| formula | theory | result |
|---|---|---|
| F-43m AlAs(100) on Pm-3m SrTiO3(100) | ML-r²SCAN+rVV10 with HSE06 band edges | valence band offset Ev(AlAs) − Ev(SrTiO₃) 2.66 eV |
| cubic Y₂O₃(110) with an orthorhombic LiC(011) overlayer | ML-r²SCAN+rVV10 with HSE06 band edges | valence band offset Ev(LiC) − Ev(Y₂O₃) 0.05 eV |
| P42/mnm MgF2(100) on Pnma MoO3(100) | ML-r²SCAN+rVV10 with HSE06 band edges | valence band offset Ev(MgF₂) − Ev(MoO₃) -1.38 eV |
| Pmn21 Cu2ZnSiS4(010) on Pm-3m CsBr(110) | ML-r²SCAN+rVV10 with HSE06 band edges | valence band offset Ev(Cu₂ZnSiS₄) − Ev(CsBr) 1.15 eV |
| cubic BaSnO₃(110) with an orthorhombic InI(010) overlayer | ML-r²SCAN+rVV10 with HSE06 band edges | valence band offset Ev(InI) − Ev(BaSnO₃) 2.80 eV |
| cubic CdS(110) with an orthorhombic KCuO₂(110) overlayer | ML-r²SCAN+rVV10 with HSE06 band edges | valence band offset Ev(KCuO₂) − Ev(CdS) -0.67 eV |
| trigonal SnSe₂(0001) with an α-CaF₂(110) overlayer | ML-r²SCAN+rVV10 with HSE06 band edges | valence band offset Ev(CaF₂) − Ev(SnSe₂) -2.39 eV |
| tetragonal Sr₄As₂O(001) with a rhombohedral BaGeF₆(112̄0) overlayer | ML-r²SCAN+rVV10 with HSE06 band edges | valence band offset Ev(BaGeF₆) − Ev(Sr₄As₂O) -6.70 eV |